Formula  Space group  Case  Functional  Result
GeMg2N4Si  No. 82  temperature: 300 K  ML-DFT-r2SCAN  lattice thermal conductivity without isotope scattering 67 W/m-K
TiGe3O8  C2/m  at 300 K  ML-DFT-r2SCAN  lattice thermal conductivity without isotope scattering 23.1 W/m-K
HoNdSe3  No. 167  -  ML-DFT-r2SCAN  average LTC at 300 K excluding isotope scattering, from r2SCAN Boltzmann transport calculations 1.11 W/m-K
Cu3HfO5  No. 4  -  ML-DFT-r2SCAN  average LTC at 300 K excluding isotope scattering, from r2SCAN Boltzmann transport calculations 4.9 W/m-K
B3LiMg4N6  No. 229  temperature: 300 K  ML-DFT-r2SCAN  lattice thermal conductivity without isotope scattering 10.8 W/m-K
LaAlN2  P4/nmm  at 300 K  ML-DFT-r2SCAN  lattice thermal conductivity without isotope scattering 10.8 W/m-K
BaCoCuLaO5  No. 99  temperature: 300 K  ML-r2SCAN+U  lattice thermal conductivity without isotope scattering 4.3 W/m-K
AlAs2InS2Zn2  No. 14  temperature: 300  ML-r2SCAN+rVV10  average LTC at 300 K excluding isotope scattering, from r2SCAN Boltzmann transport calculations 7.5 W/m-K
Sr2CoSbO6  I-42m  at 300 K  ML-r2SCAN+U  lattice thermal conductivity without isotope scattering 2.84 W/m-K
HfNiO4Zn  No. 2  temperature: 300 K  ML-r2SCAN+U  lattice thermal conductivity without isotope scattering 9.7 W/m-K
Te2S5  P2/c  at 300 K  ML-r2SCAN+rVV10  lattice thermal conductivity without isotope scattering 1.13 W/m-K
InNiS3Zr  No. 2  temperature: 300 K  ML-r2SCAN+rVV10  lattice thermal conductivity without isotope scattering 1.17 W/m-K
Ba7CaO12Pd2  No. 155  temperature: 300 K  ML-DFT-r2SCAN  lattice thermal conductivity without isotope scattering 2.95 W/m-K
CuAgBi2Te2Se2  I-4  at 300 K  ML-r2SCAN+rVV10  lattice thermal conductivity without isotope scattering 0.63 W/m-K
Pd3PtS4  No. 84  temperature: 300 K  ML-r2SCAN+rVV10  lattice thermal conductivity without isotope scattering 20.6 W/m-K
SrTb2Te4  No. 62  -  ML-DFT-r2SCAN  average LTC at 300 K excluding isotope scattering, from r2SCAN Boltzmann transport calculations 1.19 W/m-K
AlGaK2S4  No. 82  -  ML-DFT-r2SCAN  average LTC at 300 K excluding isotope scattering, from r2SCAN Boltzmann transport calculations 1.07 W/m-K
Hg6Rb2Se3Te4  No. 5  -  ML-r2SCAN+rVV10  average LTC at 300 K excluding isotope scattering, from r2SCAN Boltzmann transport calculations 0.261 W/m-K
Ca6Co4O19Te3  No. 15  temperature: 300 K  ML-r2SCAN+U  lattice thermal conductivity without isotope scattering 3.04 W/m-K
Ca2ZnP2CN4  P-1  -  ML-r2SCAN+rVV10  average LTC at 300 K excluding isotope scattering, from r2SCAN Boltzmann transport calculations 3.9 W/m-K
Ge2Te3  P1  temperature: 300  ML-r2SCAN+rVV10  average LTC at 300 K excluding isotope scattering, from r2SCAN Boltzmann transport calculations 0.42 W/m-K
ZnCN2  Pna21  -  ML-DFT-r2SCAN  average LTC at 300 K excluding isotope scattering, from r2SCAN Boltzmann transport calculations 8.9 W/m-K
MoO3  P212121  at 300 K  ML-DFT-r2SCAN  lattice thermal conductivity without isotope scattering 4.8 W/m-K
CsGaS2  No. 166  temperature: 300 K  ML-r2SCAN+rVV10  lattice thermal conductivity without isotope scattering 1.41 W/m-K
LiBeNbO4  P4322  at 300 K  ML-DFT-r2SCAN  lattice thermal conductivity without isotope scattering 6.0 W/m-K
K3SeTe3V  No. 62  temperature: 300  ML-r2SCAN+rVV10  average LTC at 300 K excluding isotope scattering, from r2SCAN Boltzmann transport calculations 0.33 W/m-K
zinc blende BeO  -  temperature: 300  ML-DFT-r2SCAN  average LTC at 300 K excluding isotope scattering, from r2SCAN Boltzmann transport calculations 323 W/m-K
Al2GeTe4  I-4  at 300 K  ML-r2SCAN+rVV10  lattice thermal conductivity without isotope scattering 1.80 W/m-K
As3Ga12Se16V  No. 87  temperature: 300 K  ML-r2SCAN+rVV10  lattice thermal conductivity without isotope scattering 4.7 W/m-K
Al2Ba3Se6  No. 15  temperature: 300 K  ML-r2SCAN+rVV10  lattice thermal conductivity without isotope scattering 0.78 W/m-K
HfK2PbS4  No. 15  temperature: 300 K  ML-r2SCAN+rVV10  lattice thermal conductivity without isotope scattering 1.16 W/m-K
Hg3H2As2O8  C2/c  -  ML-DFT-r2SCAN  average LTC at 300 K excluding isotope scattering, from r2SCAN Boltzmann transport calculations 1.25 W/m-K